The following values are all machine-learning estimates of the named functional's results, rather than calculations or measurements. Some random noise has been added.

With exchange and correlation described by ML-r2SCAN, the segregation energy (final minus initial energy as the dopant leaves the semiconductor interior for the best interface site) for Pt$_2$Ge on Si(111) with an extra Mn atom between lattice sites at the interface (remark: an idealized interface) is -1.2 eV.
For reference, the ML-r2SCAN dopant segregation energy (best interface site relative to the semiconductor interior, negative if the interface is preferred) for In occupying one Si site at the boundary between SiGe(001) and a film of a-Hf$_{0.9}$Si$_{0.1}$O$_{1.45}$N$_{0.36}$ (remark: an idealized interface; a learned potential made the glass) is about -0.32 eV.
For the BeZn2V complex in Si (remark: all defects neutral), ML-HSE06 gives the total binding energy as 5.2 eV.
Next is the Cd(0001)/B-terminated Mo$_2$B(001) (CuAl2 type) interface after the addition of 3.3 atoms/nm² of Al (remark: not checked against measurements), where ML-r2SCAN puts the film-substrate work of separation (including relaxation, with the impurity remaining on the surface where it is more stable) at 1.6 J m-2.
The value we adopt for the ML-HSE06 complex binding energy (neutral pair from neutral constituents, > 0 is attractive) of a Cl interstitial defect neighboring Ag incorporated on the Cd sublattice in zinc-blende cadmium telluride is about 0.24 eV.
Evaluating the binding energy (positive if they attract) (between neutral defects) for a Re–S defect pair (Re$_{Al}$–S$_{O}$) in rhombohedral LaAlO$_{3}$ with ML-HSE06 gives 0.8 eV.
ML-HSE06 predicts the binding energy (separated minus paired, all defects neutral) for one Pd atom adsorbed on the sheet immediately neighbouring one As atom in place of a host S atom in 1L-WS$_2$ to be 1.8 eV.
The ML-HSE06 data give the E<sub>b</sub> for neutral pair from neutral constituents (energy released on pairing) for the platinum–sulfur complex (Pt<sub>Si</sub>–S<sub>i</sub>) in Si-I as 1.0 eV.
